Output of a DFT surrogate for known or invented materials (not first-principles results)

RbTiF₄(021) surface (space group Cmcm); ML-r²SCAN+U+rVV10; ionization energy 3.56 eV
ScSb₃S₆(0001) surface (space group R3̄m); ML-r²SCAN+D4; ionization energy 6.31 eV
Ca₄P₂S(105) surface (space group I4̄2d); ML-r²SCAN+rVV10; ionization energy 3.76 eV
K₇Rb₁₄Ca₆H₃₃(100) surface (space group I4̄2d); ML-r²SCAN+rVV10; ionization energy 3.91 eV